amorphous As56Se44 by ML-HSE06 (remark: a learned potential made the glass) => predicted gap without tail states 2.02 eV
a-Ge–Si–Te–Se (42 at.% Ge, 21 at.% Si, 22 at.% Te and 15 at.% Se) by ML-HSE06 (remark: a learned potential made the glass) => predicted gap without tail states 1.53 eV
a-Si–Se (56 at.% Si and 44 at.% Se) by ML-HSE06 (remark: a learned potential made the glass) => predicted gap without tail states 2.31 eV
a-Si–Te (21 at.% Si and 79 at.% Te) by ML-HSE06 (remark: a learned potential made the glass) => predicted gap without tail states 1.53 eV